According to ML-DFT (r2SCAN), Tc₄TaZr₃C₄ [Pma2] has a compression modulus of 259 GPa.
According to ML-DFT (r2SCAN), CuPdTmSi₂ [P4/nmm] has a compression modulus of 136 GPa.
At the ML-DFT (r2SCAN) level, PtSn₃TiZr₃F₂₄ [P2₁/c] shows a compression modulus of 20.2 GPa.
At the ML-DFT (r2SCAN) level, TaHoB₄ [Pbam] shows a compression modulus of 222 GPa.
According to ML-r2SCAN+U, Zn2CoF6 [C2/c] has a compression modulus of 73 GPa.
At the ML-r2SCAN+rVV10 level, Al₃CuPN₅ [P4̄2₁m] shows a compression modulus of 221 GPa.
At the ML-DFT (r2SCAN) level, AuNaI₄ [I4̄] shows a compression modulus of 8.1 GPa.
According to ML-DFT (r2SCAN), AgHfTi₂ [P4/mmm] has a compression modulus of 112 GPa.
According to ML-DFT (r2SCAN), Ti₃RbN₄ [Pm] has a compression modulus of 144 GPa.
At the ML-DFT (r2SCAN) level, Y₄CaSe₅ [I4/m] shows a compression modulus of 77 GPa.
According to ML-r2SCAN+rVV10, InAgSeTe [Cc] has a compression modulus of 48.3 GPa.
According to ML-DFT (r2SCAN), Pt₃Co₂Ge₃ [Pbam] has a compression modulus of 177 GPa.